Estimates for ideal, clean interfaces

Crystal	Functional	Remark	Work per unit area to separate the interface into two free surfaces [J m-2]
Nb3B2(100) with a Ta2Ni(101) overlayer	estimated r2SCAN+rVV10	-	4.75
Im-3m Mo(100) on Pca21 HfO2(100)	estimated r2SCAN+rVV10	this method failed a lab check: work of separation	2.34
NiB(111) with a NiSb(0001) overlayer	estimated r2SCAN+rVV10	-	3.31
Ir2Si(001) with a ZrTe2(0001) overlayer	estimated r2SCAN+rVV10	-	0.99
Ac(111) with a LaMg2(111) overlayer	estimated r2SCAN+rVV10	-	1.57
Fm-3m La(100) on Fm-3m LuS(100)	estimated r2SCAN+rVV10	-	1.82
Cmcm BaPd(010) on Fm-3m CrN(100)	estimated r2SCAN+rVV10	this method failed a lab check: work of separation	1.2
WSe2(0001) with a LaCuO3(01-12) overlayer	estimated r2SCAN+rVV10	this method failed a lab check: work of separation	0.6
Fm-3m DyH2(111) on Fddd RuGa2(010)	estimated r2SCAN+rVV10	this method failed a lab check: work of separation	2.05
ScF3(110) with a BAs(110) overlayer	estimated r2SCAN+rVV10	-	0.84
VNi3(001) with a Ti2N(110) overlayer	estimated r2SCAN+rVV10	-	4.4
La2SiO5(010) with a PtIn2(110) overlayer	estimated r2SCAN+rVV10	this method failed a lab check: work of separation	0.8